## GaAu₃F₆ (Pnnm)
ML-HSE06 hybrid DFT results
birefringence δ: 0.486

## TaZr₃C₂N₂ (R3̄m)
ML-r2SCAN meta-GGA results
spectral position of the reflectivity minimum: 460 nm

## NbCs₂I₄Cl₂ (I4/mmm)
ML-r2SCAN+rVV10 shifted to the HSE06 gap results
static index of refraction (electronic only): 2.04

## CuZr₃ (Pmmn)
ML-r2SCAN meta-GGA results
remark: probably metallic, and in good metals electrons carry most of the heat
amorphous limit of the lattice thermal conductivity: 0.682 W/m-K

## AuPtSr₂Sb₂ (P6̄m2)
ML-r2SCAN+rVV10 results
single-crystal elastic constant C12: 81 GPa

## La₃AsO₃ (C2/m)
ML-r2SCAN meta-GGA results
largest phonon band gap: 7 cm^-1

## RuS₂ (Pa3̄), F at the S position
ML-HSE06 hybrid DFT results
remark: further charges may be stable
(0/1+) thermodynamic transition level below the conduction band edge: 0.55 eV

## BSbO₄ (Cmmm)
ML-HSE06 hybrid DFT results
V/N: 9.46 Å³ per atom

## MnKF₄ (P2₁/c)
ML-r2SCAN+U results
maximum local magnetic moment: 3.34 μ_B

## RhCuMg₃O₆ (C2/c)
ML-r2SCAN meta-GGA results
average phonon frequency ⟨ω⟩: 375 cm^-1

## ZrPdEr₃ (Cmcm)
ML-r2SCAN meta-GGA results
bulk modulus: 66 GPa

## Pd₂GaHf₄C₂S₂ (P2/m)
ML-r2SCAN meta-GGA results
cohesive energy per atom: 6.37 eV/atom